Estimates, from a fitted model

Each compound, then its ML-estimated elastic constant C11 [GPa]
KCaF3: 111
cadmium silicide (Cd2Si): 107
CF2: 7.0
Mg0.9Mn0.1H2O2: 139
TlAs3F18: 20.7
europium barium oxide (Eu0.98Ba0.02O): 189
aluminum yttrium nitride (Al0.47Y0.53N): 230
Hf-Au compound HfAu3: 243
AgBrIn2O3: 130
Zn6BP5: 132
Mn0.2OZn0.8: 181
ordered Ga0.5Al0.5Ni: 188
Mn3B2(GeO4)3: 248
zinc germanide (Zn3Ge): 111
Ce-Ni-Sn compound Ce5NiSn3: 84
Nb0.1Mo0.9: 456
samarium cobalt boride (SmCo4B4): 374
trigonal GeCl2 (P-3m1, no. 164): 29.5
LuFe2Ga2Si: 200
thallium potassium cadmium fluoride (Tl0.75K0.25CdF3): 87
KBaF3: 77
Li6CdFe3Ge4O15: 139
Ta-W compound Ta0.46W0.54: 385
Fe0.18Ni0.82: 247
iron bismuth sulfide (FeBiS3): 70
Al-Co-V-W compound Al0.8Co6.32V0.0176W0.8624: 279
SrFe3B3H2O11: 223
HoNi2TeSb2: 156
LuCaF3 (P63cm): 136
Zr-Ga-Ni compound Zr6Ga2Ni: 174
cubic GeMo2O8 (P213, no. 198): 106
Pt-Cu compound Pt0.7Cu0.3: 325